Formula	Symmetry	System	Theory	Remark	Result
Y2RuZn6	P-3m1	-	ML-r2SCAN	-	modulus of elasticity in shear 26.9 GPa
Ca2Yb3Mg3	Immm	-	ML-r2SCAN	-	plasma frequency ωp 3.00 eV
Sc2SbSe	P4/mmm	-	ML-r²SCAN+rVV10	-	modulus of elasticity in shear 50 GPa
Na2O2·8H2O	C2/c	-	ML-r²SCAN+rVV10	-	estimated bandgap energy 4.40 eV
WZr4TiSi4	Fmm2	(001) surface	an ML model of the study of adsorption in HSE06+D4 (starting from r²SCAN+rVV10's structures)	-	E_ads(S) from HSE06+D4 -3.55 eV
CaHo2Si2S8	Pnma	-	ML-r2SCAN	-	K0 52 GPa
BaCo2Ge2	P-3m1	-	ML-r2SCAN	-	K0 62 GPa
Pd6Pt2Sb	Immm	-	ML-r2SCAN	-	estimated bandgap energy 0.00 eV
Ga0.9375In0.0625Sb–InP0.875As0.125 heterointerface, (001) orientation, at the in-plane lattice constant of In0.0625Ga0.9375Sb	-	-	ML-HSE06+SOC	this method failed a lab check	band offset CBM(second layer) − CBM(first layer) -0.40 eV
platinum	Im-3m	Sn in dilute solid solution	ML-r2SCAN	-	ΔH_sol (elemental solute reference) -1.42 eV
amorphous P46Cr42Na12 oxide	-	-	ML-r²SCAN+rVV10	a learned potential made the glass	energy of formation ΔEf -2.24 eV per atom
TaNb2N5	Cmcm	Li on the N site, in the growth that favours it most	ML-r²SCAN with HSE06 band edges	further charges may be stable	ΔHf (EF = E_VBM + Eg/2) 0.46 eV
S8H4O4Nb(021) surface	C2	from the bulk band edges	ML-r²SCAN+rVV10	-	ionisation energy 5.75 eV
Nb4VCo3N	R-3m	-	ML-r2SCAN	-	formation enthalpy -0.40 eV per atom
amorphous HfO2/In2O3-doped Ga2O3 (11.3 mol% HfO2 and 7.5 mol% In2O3)	-	-	ML-r²SCAN+rVV10	a learned potential made the glass	density (d) 5.73 g cm⁻³
calcium pyroarsenate	Fd-3m	-	ML-r2SCAN	-	mean linear CTE at room temperature 9.2 ppm/K
Be2SnO4	R3	-	ML-r2SCAN	-	formation enthalpy -2.36 eV per atom
amorphous Sb50Ge17Te22Se11	-	-	ML-r²SCAN with HSE06's shift	a learned potential made the glass; this method failed a lab check	estimated Eg (Tauc) 0.32 eV
Ag7Zr6F31	R-3	-	ML-r2SCAN	-	mean κ_lat at room temperature with no phonon–isotope scattering (r2SCAN phonon BTE) 0.93 W m-1 K-1
Sb(01-12)/ML BiOCl	-	-	ML-r²SCAN+rVV10	-	work of separation without relaxation 0.26 J/m²
ordered Mg2.5Zn0.5N2	Pmmn	Zn-on-Mg antisite defect, in the growth that favours it most	ML-r²SCAN with HSE06 band edges	further charges may be stable	ΔHf (EF = E_VBM + Eg/2) 0.43 eV
Sr8AuP5	I-4	-	ML-G0W0 with spin-orbit coupling	-	estimated bandgap energy 1.82 eV
Ti3VS4	P2/m	-	ML-r²SCAN+rVV10	-	K0 118 GPa
hexabromodisilane	C2/m	-	ML-HSE06	-	estimated bandgap energy 5.07 eV